Estimates for ideal, clean interfaces

Compound	Method	Remark	Result
cubic CoSi2(110)/tetragonal Ir3Si(001)	estimated r2SCAN+rVV10	-	work of separation (WoS) 4.99 J/m²
Fm-3m Pb(100) on P63/mmc GaS(0001)	estimated r2SCAN+rVV10	this method failed a lab check: work of separation	work of separation (WoS) 0.34 J/m²
Im-3m V(110) on Pmn21 Cu2ZnSiS4(010)	estimated r2SCAN+rVV10	this method failed a lab check: work of separation	work of separation (WoS) 2 J/m²
MgCu2-type ScNi2(100)/cubic InSb(110)	estimated r2SCAN+rVV10	this method failed a lab check: work of separation	work of separation (WoS) 2.05 J/m²
tetragonal CrO2(110)/hexagonal Hf(0001)	estimated r2SCAN+rVV10	-	work of separation (WoS) 4.82 J/m²
hexagonal PdTe(10-10)/rhombohedral Pt2Te3(0001)	estimated r2SCAN+rVV10	-	work of separation (WoS) 0.37 J/m²
orthorhombic ScGe(001)/hexagonal Zr(10-11)	estimated r2SCAN+rVV10	-	work of separation (WoS) 2.73 J/m²
P4/mmm BaNb4O6(001) on P-4m2 AlInAs2(001) [zincblende (100)]	estimated r2SCAN+rVV10	this method failed a lab check: work of separation	work of separation (WoS) 1.17 J/m²
tetragonal CuGaS2(110)/monoclinic PbTi3O7(100)	estimated r2SCAN+rVV10	-	work of separation (WoS) 0.8 J/m²
Ce(111)–Ti-terminated 312 MAX-structured Ti3AlC2(0001) interface	estimated r2SCAN+rVV10	this method has passed no lab check, and failed one on pairs that react	interfacial cleavage energy 2.9 J/m²
cubic Ir3Ge7(110)/cubic Sc3InN(110)	estimated r2SCAN+rVV10	-	work of separation (WoS) 2.95 J/m²
Fd-3m YIr2(110) on Pnnm NiSb2(010)	estimated r2SCAN+rVV10	-	work of separation (WoS) 2.86 J/m²